monoclinic NaMgPS₄ (P2₁/m) | ML-DFT (r2SCAN) | hole effective mass 1.34 m_e
tetragonal Mg₃Si₃Rh (P4/mmm) | ML-DFT (r2SCAN) | shear modulus 38.9 GPa
Sc3Pt4Ga (I4/mmm), (114) surface | ML-RPBE | E_ads of OH (RPBE) -1.29 eV
copper germanium selenide (010)/barium stannate (110) heterojunction | ML-r2SCAN+rVV10 with HSE06 band edges | VBO (Cu₂GeSe₃ relative to BaSnO₃) 2.71 eV
ZrOs₂ on a SiGe (100) substrate | ML-r2SCAN with HSE06 band edges (remark: this method failed a lab check) | barrier height ΦBn 0.51 eV
cubic MgCu₃(2 2 1) slab (Pm3̄m) | ML-DFT (r2SCAN) | vacuum work function 4.04 eV
trigonal Ir₈Pt₈Au₃Cl (P3̄m1) | ML-DFT (r2SCAN) | shear modulus 54 GPa
cubic La₃AlN (Pm3̄m), Al–La antisite pair, charge: 0 | ML-r2SCAN+rVV10 | E_f (close antisite pair) 3.95 eV
triclinic Ba₂YAlSe₅ (P1̄) | ML-r2SCAN+rVV10 | hole effective mass 1.05 m_e
non-crystalline Zr₅₉Ga₁₆La₁₁S₁₄ | ML-r2SCAN with HSE06's shift (remark: a learned potential made the glass; this method failed a lab check) | estimated Tauc-plot optical bandgap 2.70 eV
rhombohedral K₄SrV₆O₁₈ (R3c) | ML-DFT (r2SCAN) | shear modulus 15.9 GPa
rhombohedral Zr₇Si₆Hf₁₈ (R3) | ML-DFT (r2SCAN) | bulk modulus 122 GPa
BaSe2 (P-1), at 300 K | ML-r2SCAN+rVV10 | lattice thermal conductivity without isotope scattering 1.36 W/(m K)
cubic MgZr₆MoN₈ (Fm3̄m) | ML-DFT (r2SCAN) | shear modulus 158 GPa
amorphous Hf48Al43Si9 oxynitride with 73% N | ML-r2SCAN+rVV10 (remark: a learned potential made the glass) | modulus of elasticity in tension 182 GPa
tetragonal Ba₂NbN (I4̄2d) | ML-r2SCAN+rVV10 | estimated band gap 0.00 eV
rhombohedral Ba₂CuAu₆Si(101̄4) slab (R3̄m) | ML-DFT (r2SCAN) | vacuum work function 3.54 eV
orthorhombic BaMn₂VO₄(PO₄) (Ibca) | ML-r2SCAN+U | estimated band gap 2.26 eV
non-crystalline Si₀.₅₅Ta₀.₄₅O₁.₂₀₇N₀.₆₇₉ | an ML model of a learned potential | density 5.06 g cm⁻³
LiMgTlF6 (P-3m1) | ML-r2SCAN+U | electron effective mass 0.74 m_e
tetragonal Mg₃Rh₄V (P4/mmm), migration of the Rh interstitial, path: the easiest | ML-r2SCAN on a learned potential's paths | diffusion barrier 0.17 eV
amorphous Si39As8Se37Te16 | ML-r2SCAN+rVV10 (remark: a learned potential made the glass) | density 3.62 g cm⁻³
CsRb2CaH5 (Immm) | ML-r2SCAN+rVV10 | shear modulus 10.5 GPa
triclinic Ti₇Nb₈O₁₆Bi(3 1 2) slab (P1̄) | ML-DFT (r2SCAN) | vacuum work function 3.40 eV